1. Bi<sub>2</sub>Se<sub>3</sub> monolayer on a Sb (01-12) electrode: ML-r²SCAN+rVV10 with HSE06 band edges (remark: this method failed a lab check) electron barrier -0.7 eV
2. ζ-Zn<sub>13</sub>Mn: ML-r²SCAN plasma frequency 4.5 eV
3. tetragonal La-Ir compound LaIr<sub>11</sub> (I4<sub>1</sub>/amd), (105) surface: ML-r²SCAN work function 4.6 eV
4. a-Si<sub>57</sub>N<sub>43</sub> (2.651 g/cc): ML-r²SCAN (remark: a learned potential made the glass) static dielectric constant 11
5. cubic CeO<sub>2</sub> (111) covered by tetragonal Co<sub>2</sub>B (101): ML-r²SCAN+rVV10 with HSE06 band edges (remark: this method failed a lab check) electron barrier 0.8 eV
6. trigonal strontium calcium magnesium phosphide SrCaMgP<sub>2</sub> (P3m1), at 300 kelvin: ML-r²SCAN isotopically pure lattice thermal conductivity 4 W/(m K)
7. Si<sub>0.9375</sub>Sn<sub>0.0625</sub>/Si<sub>0.125</sub>Ge<sub>0.875</sub> heterostructure, (110) orientation, at the in-plane lattice constant of Si<sub>0.71875</sub>Ge<sub>0.28125</sub>: ML-HSE06 + SOC (remark: this method failed a lab check) electron barrier from the first layer into the second 0.3 eV
8. tetragonal Ag-Pd-Rh-Au compound Ag<sub>9</sub>Pd<sub>2</sub>Rh<sub>2</sub>Au<sub>3</sub> (P4/mmm): ML-r²SCAN bulk modulus 136 GPa
9. Ta<sub>0.8</sub>Ni<sub>0.2</sub>O<sub>2.2</sub>/Si: ML-r²SCAN with hybrid band edges (remark: a learned potential made the glass; this method failed a lab check) electron barrier 0.7 eV
10. trigonal niobium selenide Nb<sub>3</sub>Se<sub>2</sub> (P-3m1): ML-r²SCAN plasma frequency 3.7 eV
11. tetragonal NiCuAl<sub>10</sub>Ca<sub>2</sub>N<sub>8</sub>O (P4/mmm): ML-r²SCAN estimated band gap 0.0 eV
12. monolayer Bi2Se3 on Ti2CCl2: ML-r²SCAN+rVV10 with HSE06 band edges (remark: this method failed a lab check) electron barrier -0.6 eV
13. trigonal W<sub>2</sub>Se<sub>3</sub>S (P3m1), sulfur vacancy (V<sub>S</sub>): ML-DD-RSH-CAM (remark: further charges may be stable) transition level above valence band (0/-1) 1.0 eV
14. triclinic Al<sub>2</sub>Si<sub>4</sub>O<sub>11</sub> (P-1), yttrium substituting for oxygen (Y<sub>O</sub>): ML-r²SCAN+rVV10 with HSE06 band edges (remark: further charges may be stable) transition level above valence band (0/-1) 5.0 eV
15. amorphous Sn25Ge23Se52: ML-r²SCAN+rVV10 (remark: a learned potential made the glass) Young's modulus 26 GPa
16. Hf3Sr on amorphous Al2O3: ML-r²SCAN (remark: a learned potential made the glass) unrelaxed work of separation 2.5 J/m²
17. Zr4Fe4Ge7 (I4/mmm), (100) surface: ML-RPBE adsorption energy of OH by RPBE -1.8 eV
18. tetragonal rubidium strontium tantalum oxide RbSr<sub>2</sub>Ta<sub>3</sub>O<sub>10</sub> (P4/mmm): ML-r²SCAN hole mass 3.1 m_e
19. Tl3BaNbTe5 (Cm): ML-HSE (remark: without LO-TO splitting) highest zone-center phonon 239 cm⁻¹
20. GeS monolayer on a Ru (10-11) electrode: ML-r²SCAN+rVV10 with HSE06 band edges (remark: this method failed a lab check) electron barrier 0.8 eV
21. cubic Sc-Pd-W-Ga compound ScPdWGa (F-43m), one palladium and one tungsten atom with their lattice sites swapped, charge: 0: ML-r²SCAN energy to exchange two nearby atoms 0.0 eV
22. K6H2ClF3 (C2/m): ML-r²SCAN electronic permittivity by r2SCAN 2.2
23. a-Hf<sub>57</sub>P<sub>43</sub> (at.%): ML-r²SCAN+rVV10 (remark: a learned potential made the glass) Young's modulus 150 GPa
24. tetragonal La<sub>7</sub>NbSn<sub>2</sub>Ge<sub>2</sub>Pd<sub>4</sub> (P4/mmm), neutral tin vacancy (V<sub>Sn</sub>), tin-rich environment: ML-r²SCAN formation energy 2.8 eV